Values estimated by a neural network for real and hypothetical materials (not simulated directly):

crystal & space group & method & energy advantage of parallel spin alignment over the best alternative arrangement [meV per magnetic atom] \\
\hline
monoclinic NiCuOF$_2$ & P2/m & ML-r²SCAN & -51 \\
tetragonal Sr-Ni-In compound SrNiIn & P4mm & ML-r²SCAN & -1 \\